ML-r2SCAN+rVV10 with HSE06 band edges predicts that aluminum(111) on top of lead tungstate (101) (scheelite structure) has an n-type Schottky barrier height of 1.34 eV.
ML-r2SCAN+rVV10 with HSE06 band edges gives Cu3Au(111) on top of magnesium fluoride (110) (rutile structure) an n-type Schottky barrier height of 3.07 eV.
ML-r2SCAN+rVV10 with HSE06 band edges predicts that titanium aluminide (101) on top of germanium dioxide (101) (rutile structure) has an n-type Schottky barrier height of 0.31 eV.
ML-r2SCAN+rVV10 with HSE06 band edges predicts that rhenium(0001) on top of beryllium oxide (11−20) (wurtzite structure) has an n-type Schottky barrier height of 5.18 eV.